ML estimates for real and hypothetical materials.

ML-r²SCAN run on non-crystalline cobalt-platinum-phosphorus (56 at.% Co, 12 at.% Pt and 32 at.% P) (remark: a learned potential made the glass) finished: E_form = -0.3 eV atom⁻¹
ML-r2SCAN+rVV10 run on amorphous Sb34Y28Ti23Al15 oxide (remark: a learned potential made the glass) finished: E_form = -2.8 eV atom⁻¹
ML-r2SCAN+rVV10 run on glassy germanium-tellurium-selenium (34 at.% Ge, 27 at.% Te and 39 at.% Se) (remark: a learned potential made the glass) finished: E_form = -0.1 eV atom⁻¹
ML-r2SCAN+rVV10 run on glassy Zr26.7Si7.5Al5.1O30.4N30.4 (remark: a learned potential made the glass) finished: E_form = -2.5 eV atom⁻¹
ML-r2SCAN+rVV10 run on glassy In29.9Ga6.3Sn3.1O60.6 (remark: a learned potential made the glass) finished: E_form = -1.8 eV atom⁻¹
ML-r2SCAN+rVV10 run on glassy Si31.5Al5.9La4.6O16.8N41.2 (remark: a learned potential made the glass) finished: E_form = -1.7 eV atom⁻¹
ML-r²SCAN run on non-crystalline titanium-boron (91 at.% Ti and 9 at.% B) (remark: a learned potential made the glass) finished: E_form = 0.0 eV atom⁻¹
ML-r²SCAN run on amorphous Fe76Si16Ta8 (remark: a learned potential made the glass) finished: E_form = 0.0 eV atom⁻¹
ML-r²SCAN run on amorphous W59Te28Zr13 (remark: a learned potential made the glass) finished: E_form = 0.2 eV atom⁻¹
ML-r²SCAN run on glassy cobalt-niobium-boron (35 at.% Co, 15 at.% Nb and 50 at.% B) (remark: a learned potential made the glass) finished: E_form = -0.2 eV atom⁻¹
ML-r2SCAN+rVV10 run on amorphous Zr70P23Al7 oxide (remark: a learned potential made the glass) finished: E_form = -3.4 eV atom⁻¹
ML-r2SCAN+rVV10 run on glassy Sn16.5Si8.4Ga7.7Y2.5O65 (remark: a learned potential made the glass) finished: E_form = -2.2 eV atom⁻¹
ML-r2SCAN+rVV10 run on glassy Hf20P7.8Si2.9B1.6O67.7 (remark: a learned potential made the glass) finished: E_form = -3.3 eV atom⁻¹
ML-r2SCAN+rVV10 run on amorphous Sb50Ga36Sn14 oxide (remark: a learned potential made the glass) finished: E_form = -1.7 eV atom⁻¹
ML-r2SCAN+rVV10 run on glassy Si:H (51 at.% Si and 49 at.% H, ρ = 1.951 g/cm³) (remark: a learned potential made the glass) finished: E_form = 0.2 eV atom⁻¹
ML-r2SCAN+rVV10 run on a-InSiWOx (In:Si:W = 79:16:5) (remark: a learned potential made the glass) finished: E_form = -2.0 eV atom⁻¹
ML-r2SCAN+rVV10 run on glassy Lu36.4Al3.6O60 (remark: a learned potential made the glass) finished: E_form = -3.7 eV atom⁻¹
ML-r2SCAN+rVV10 run on glassy Hf28Al4.8Ti1.4O65.9 (remark: a learned potential made the glass) finished: E_form = -3.7 eV atom⁻¹
ML-r2SCAN+rVV10 run on glassy gallium-selenium-sulfur (26 at.% Ga, 49 at.% Se and 25 at.% S) (remark: a learned potential made the glass) finished: E_form = -0.3 eV atom⁻¹
ML-r2SCAN+rVV10 run on amorphous In56Mo44 oxide (remark: a learned potential made the glass) finished: E_form = -2.1 eV atom⁻¹
ML-r2SCAN+rVV10 run on amorphous As87Zr13 oxynitride with 77% N (remark: a learned potential made the glass) finished: E_form = -0.6 eV atom⁻¹
ML-r2SCAN+rVV10 run on glassy germanium-silicon-selenium (26 at.% Ge, 22 at.% Si and 52 at.% Se) (remark: a learned potential made the glass) finished: E_form = -0.2 eV atom⁻¹
ML-r2SCAN+rVV10 run on non-crystalline gallium-silicon (74 at.% Ga and 26 at.% Si, ρ = 2.599 g/cm³) (remark: a learned potential made the glass) finished: E_form = 0.2 eV atom⁻¹
ML-r2SCAN+rVV10 run on glassy Sn17.4In8.7Ga5.7Zn6O62.3 (remark: a learned potential made the glass) finished: E_form = -1.8 eV atom⁻¹
ML-r2SCAN+rVV10 run on glassy zirconium-carbon (48 at.% Zr and 52 at.% C, ρ = 2.475 g/cm³) (remark: a learned potential made the glass) finished: E_form = -0.4 eV atom⁻¹
ML-r2SCAN+rVV10 run on glassy In22.6Ge11.5Sn3O62.9 (remark: a learned potential made the glass) finished: E_form = -1.8 eV atom⁻¹
ML-r2SCAN+rVV10 run on glassy Zr11.9Nb11.6Ti7.8O68.6 (remark: a learned potential made the glass) finished: E_form = -3.3 eV atom⁻¹
ML-r2SCAN+rVV10 run on amorphous Si67La28Sr5 oxide (remark: a learned potential made the glass) finished: E_form = -3.2 eV atom⁻¹
ML-r2SCAN+rVV10 run on a-Te0.47Si0.2Pb0.18Ge0.15Ox (remark: a learned potential made the glass) finished: E_form = -1.6 eV atom⁻¹
ML-r2SCAN+rVV10 run on glassy silver-arsenic-sulfur (15 at.% Ag, 13 at.% As and 72 at.% S) (remark: a learned potential made the glass) finished: E_form = 0.1 eV atom⁻¹
ML-r2SCAN+rVV10 run on amorphous Zr82N18 oxynitride with 76% N (remark: a learned potential made the glass) finished: E_form = -2.1 eV atom⁻¹
ML-r2SCAN+rVV10 run on glassy Te25Al5.5Si3.8O65.8 (remark: a learned potential made the glass) finished: E_form = -1.6 eV atom⁻¹